Machine-learning estimates, not calculations

Crystal & Space group & System & Functional & Result \\
\hline
monoclinic hafnium oxide & P2$_{1}$/c & W–Nb defect pair (W$_\text{Hf}$–Nb$_\text{Hf}$) & ML-predicted HSE06 hybrid DFT & binding energy (positive if bound) for Nb$_\text{Hf}^{0}$ + W$_\text{Hf}^{0}$ ⇌ (Nb$_\text{Hf}$-W$_\text{Hf}$)$^{0}$ 0.05 eV \\
4H-silicon carbide & - & Pt–Cl defect pair (Pt$_\text{C}$–Cl$_\text{C}$) & estimated HSE06 hybrid DFT & binding energy (positive if bound) for E$_{F}$ = E$_{v}$ + E$_{g}$/2 0.9 eV \\